Note: every value here is a machine-learned estimate of the named method's result; none was calculated or measured. Some random noise has been added.

[ML-r2SCAN] The segregation energy per atom (most stable interface position minus a position inside the semiconductor) for the Pd interstitial at the plane of contact between NiZn and Si(001) (remark: an idealized interface) is -1.6 eV.
Within ML-HSE06, the attachment energy (one extra neutral interstitial joining a neutral cluster, positive if bound) for the complex formed when the Cu_i defect joins the dopant-decorated vacancy Al2V in silicon comes to 2.91 eV.
Question: For the N_O substitutional defect adjacent to one Ni atom in an interstitial position in BeO, what is the association energy (energy released on pairing, with all species neutral) in ML-HSE06? Answer: 6.80 eV.
Question: For the Ta(110)/AlF3(11-20) (rhombohedral trifluoride structure) junction incorporating B impurities at 1.0e15 cm⁻² (remark: this method failed a lab check: a work of adhesion's change between two substrates), what is the relaxed interfacial work of separation in ML-r2SCAN+rVV10? Answer: about 0.5 J/m2.
ML-r2SCAN predicts the interfacial segregation energy (energy at the preferred interface site, taking the semiconductor interior as zero) for one Ga atom in place of a host Ge atom at an interface site in the Ir2Si/Ge(001) stack (remark: an idealized interface) to be -0.1 eV.
The entry for monolayer MoS2 containing the N-on-S substitution and substitutional H on the S site as nearest neighbours (remark: all defects neutral) records the ML-HSE06 pairwise binding energy as about 0.82 eV.
As for Au substituting for Ge paired with interstitial Ta at nearest-neighbour distance in Ge (Fd-3m), the defect-pair binding energy (all species neutral, positive for attraction) with ML-HSE06 comes out at 1.36 eV.
The ML-HSE06 data give the defect-pair binding energy for the P_O substitutional defect and an extra Li atom between lattice sites in adjacent positions in the rutile GeO2 lattice (remark: all defects neutral) as 1.9 eV.
According to ML-HSE06, the pairing energy (isolated neutral defects minus neutral pair, positive if bound) for Bi on the B sublattice directly beside the Cu_B substitutional defect in BAs (F-43m) equals about 2.03 eV.
In the case of the Re(0001)/ζ-Fe2N-type Mo2C(111) stack with Cl at a dose of 8.2e14 cm^-2 between the layers (remark: not checked against measurements), the film-substrate work of separation (including relaxation, with the impurity remaining on the surface where it is more stable) from ML-r2SCAN is 0.38 J/m².
The defect-pair binding energy for the Ti monovacancy and the Ba-on-Sr substitution side by side in SrTiO3 (remark: all defects neutral), according to ML-HSE06, is 0.1 eV.
Estimated binding energy (separated minus paired, all defects neutral) for the 1NN complex of one Mn atom in place of a host B atom with the Li interstitial in BN (P63/mmc) (ML-HSE06): about 1.6 eV.
In the case of a pair of adjacent defects in SiGe, ordered as zinc blende (the real alloy is random) comprising a single Al atom replacing Ge and Re occupying one Si site, the pair binding energy (energy of the isolated neutral defects minus that of the neutral pair) from ML-HSE06 is about -0.02 eV.
If you need the interfacial work of separation for the interface between Al(111) and antifluorite-type Li2O(111) containing 14.3 B atoms per square nanometre (remark: not checked against measurements), ML-r2SCAN gives 1.1 J/m2.
Applied to interstitial O and Te occupying one Si site in adjacent positions in the silicon lattice, ML-HSE06 gives the pair binding energy (neutral charge states, negative if unbound) as 0.64 eV.
ML-r2SCAN energy of segregation (dopant at the optimal interface site minus dopant in the semiconductor) for interstitial Al placed at the Mo-on-Si(111) interface (remark: an idealized interface): -2.86 eV.
ML-HSE06 | an extra Fe atom on the monolayer taken up by the V_Mo defect in monolayer MoTe2 | pair binding energy (neutral charge states, negative if unbound) | 2.3 eV
